Properties predicted by machine learning for known or invented materials:

RhIn–c-BN(001) interface by ML-r2SCAN with HSE06 band edges (remark: this method failed a lab check) → electron injection barrier 3.52 eV
Ge1−xSnx (x = 0.09375)/Si heterojunction on a (110) In0.35Ga0.65As substrate by ML-HSE06 with spin–orbit coupling (remark: this method failed a lab check) → conduction-band offset (second layer minus the first layer) -0.16 eV